Approximate values: calculated results with some random noise added.

Going by approximate DFT (r2SCAN), the dopant energy at the interface relative to that in bulk In₀.₅Ga₀.₅P for the Sb-on-As or Sb-on-P substitutional defect at the interface of In₀.₅Ga₀.₅P on (001) GaAs (1.56×10¹⁴/cm²) should be -0.13 eV.
The short answer is that the approximate DFT (r2SCAN) upper-bound migration barrier for 3D percolation for interstitial Hf diffusion in YF₃ (Pnma, no. 62, orthorhombic, +4 charge state) (remark: The lowest form's or the saddle's largest moves, in the smaller cell and then in HSE06, add up to over 0.8 Å, so HSE06's value is less sure) is about 1.62 eV.
Approximate DFT (r2SCAN) | Na as an interstitial at the interface of Ge on Si(001) (1.69×10¹⁴ per cm²) | partitioning energy (bulk Ge minus bulk Si) | about -0.25 eV
[approximate hybrid DFT (HSE06)] The binding energy of the complex (neutral pair from neutral constituents, > 0 is attractive) for Sc on Si's site next to interstitial C in 4H-SiC (P63mc) is 1.8 eV.
The approximate r2SCAN with HSE06 band edges value of the p-type Schottky barrier height for ScB₂/ZnSe (001) (remark: this method failed its lab check) is about 2.7 eV.
We report the approximate DFT (r2SCAN) dopant energy on the Si lattice site in the second Si₀.₅Ge₀.₅ atomic layer from the interface, relative to the primary interface site for substitutional Be on Ge or Si sites at the Si₀.₅Ge₀.₅/Si(110) interface (1.19×10¹⁴/cm²) (remark: the alloy is an ordered stand-in) as -0.1 eV.
Next is interstitial Al diffusion in Si₃N₄ (P6₃/m, no. 176, β-phase, +3 charge state), where approximate hybrid DFT (HSE06) puts the E_mig along [0 0 1] at about 0.46 eV.
